Ga$_{31.7}$Hf$_{6.9}$O$_{61.4}$ glass by ML-r2SCAN+rVV10 (remark: a learned potential made the glass) → E$_{form}$ -2.35 eV per atom
cubic YOF in F$\bar{4}$3m, cubic by ML-r2SCAN meta-GGA → Tr(κ$_L$)/3 of the isotopically pure material at room temperature (BTE, r2SCAN functional) 13.4 W/(m K)
molybdenum containing dissolved iron at 600 kelvin by ML-r2SCAN meta-GGA → Gibbs free energy of grain boundary segregation -0.63 eV
R-3c LaAlO3(10-14) on Pa-3 MgSe2(110) by ML-r2SCAN+rVV10 with HSE06 band edges → valence band step from MgSe$_2$ to LaAlO$_3$ -2.32 eV
Cr(110) on a rutile-structured SnO$_2$(101) substrate by ML-r2SCAN+rVV10 with HSE06 band edges → Schottky barrier Φ$_n$ -0.37 eV
tetragonal RuAgO$_4$ in I$\bar{4}$, tetragonal by ML-r2SCAN meta-GGA → bulk resistivity at room temperature 103 μΩ cm
monoclinic IrRh$_3$N$_8$ in C2/m, monoclinic by ML-r2SCAN+rVV10 → predicted band gap 0.00 eV
monoclinic AgRb$_2$SbTe$_4$ in P2$_1$/c, monoclinic by ML-r2SCAN+rVV10 → predicted band gap 0.56 eV